orthorhombic MgB$_7$(011)/hexagonal AlN(11-20) stack | ML-r²SCAN+rVV10 with HSE06 band edges | valence band discontinuity ΔE$_v$ (positive if higher in the film): 2.11 eV
rhombohedral Ga$_2$O$_3$(0001)/rock-salt NaH(100) stack | ML-r²SCAN+rVV10 with HSE06 band edges | valence band discontinuity ΔE$_v$ (positive if higher in the film): -1.19 eV
monoclinic Ga$_2$Se$_3$(010)/cubic antiperovskite Ca$_3$PN(110) stack | ML-r²SCAN+rVV10 with HSE06 band edges | valence band discontinuity ΔE$_v$ (positive if higher in the film): -1.19 eV
zircon-type NbBO$_4$(110)/cubic PbTe(110) stack | ML-r²SCAN+rVV10 with HSE06 band edges | valence band discontinuity ΔE$_v$ (positive if higher in the film): -3.81 eV
I-42d AgInSe2(101) on P-3m1 SrMg2Bi2(10-11) | ML-r²SCAN+rVV10 with HSE06 band edges | valence band discontinuity ΔE$_v$ (positive if higher in the film): -1.33 eV
F-43m ZnTe(110) on Pm-3m KTaO3(110), fit 2 | ML-r²SCAN+rVV10 with HSE06 band edges | valence band discontinuity ΔE$_v$ (positive if higher in the film): 3.03 eV
P212121 ZnO2H2(001) on R3m MoS2(0001) | ML-r²SCAN+rVV10 with HSE06 band edges | valence band discontinuity ΔE$_v$ (positive if higher in the film): -1.93 eV
cubic PbS(100)/trigonal La$_2$O$_2$S(0001) stack | ML-r²SCAN+rVV10 with HSE06 band edges | valence band discontinuity ΔE$_v$ (positive if higher in the film): 1.56 eV